ZnIn14Hg7Bi2Te16Se16 (space group C2), temperature: 300 K by ML-r2SCAN+rVV10 → phonon thermal conductivity of the isotopically pure crystal 0.54 W/(m·K)
DyMg2H7 (space group P41212), at 300 K by ML-r2SCAN → phonon thermal conductivity of the isotopically pure crystal 5.5 W/(m·K)
In3SiRhS8 (space group I-4m2), temperature: 300 by ML-r2SCAN+rVV10 → κ_L (avg., isotopically pure, 300 K, r2SCAN-BTE) 3.2 W/(m·K)
Na2GeSi6O15 (space group P-1), temperature: 300 by ML-r2SCAN → κ_L (avg., isotopically pure, 300 K, r2SCAN-BTE) 2.13 W/(m·K)
CsTl(TeO3)Br2 (space group P21/c), temperature: 300 by ML-r2SCAN → κ_L (avg., isotopically pure, 300 K, r2SCAN-BTE) 0.293 W/(m·K)
Ba8HfZr7O24 (space group I4/mmm) by ML-r2SCAN → κ_L (avg., isotopically pure, 300 K, r2SCAN-BTE) 3.7 W/(m·K)
NiAl3SiN5 (space group C2/m), at 300 K by ML-r2SCAN → phonon thermal conductivity of the isotopically pure crystal 39 W/(m·K)
Zn2MoO4(TeO3) (space group P21) by ML-r2SCAN → κ_L (avg., isotopically pure, 300 K, r2SCAN-BTE) 1.38 W/(m·K)